{"formula": "Sr6Ru3O12Cl2", "sg": "P-3m1", "xc": "ML-r2SCAN", "effective mass of electrons [mₑ]": 5.4}
{"formula": "K2ScGaBr6", "sg": "R-3", "xc": "ML-r2SCAN+rVV10", "effective mass of electrons [mₑ]": 2.24}
{"formula": "Ga7InSe11", "sg": "P1", "case": "carriers: electrons", "xc": "ML-HSE06 with spin-orbit coupling where it matters, over all directions", "effective mass of electrons [mₑ]": 0.52}
{"formula": "V6MnSr6O15", "sg": "Imm2", "xc": "ML-r2SCAN", "effective mass of electrons [mₑ]": 1.53}